Estimated by a model fitted to DFT

formula & symmetry & system & functional & migration barrier [eV] \\
\hline
zinc-blende boron nitride & - & Au interstitial migration, 1+ charge state & ML-predicted HSE & 0.95 \\
ZrO2 & P42/nmc & Ta migration by the interstitial mechanism, tetragonal, charge +3 & estimated r²SCAN & 2.24 \\
zinc-blende ZnS & - & Al interstitial migration, 3+ charge state & estimated r²SCAN & 1.59 \\
zinc monoselenide (ZnSe) & - & Re–vacancy pair moving on the Zn sublattice, 2- charge state & ML-estimated HSE & 1.86 \\
aluminium arsenide (AlAs) & - & He interstitial migration, neutral charge state & estimated HSE & 0.81 \\
elemental silicon (Si) & - & Zn–vacancy pair moving on the Si sublattice, 1+ charge state & ML-estimated r²SCAN & 1.18 \\
orthorhombic yttrium(III) fluoride & - & Hf interstitial migration, neutral charge state & estimated HSE & 1.1 \\
cadmium(II) telluride (CdTe) & - & Be interstitial migration, 2+ charge state & surrogate HSE & 0.72 \\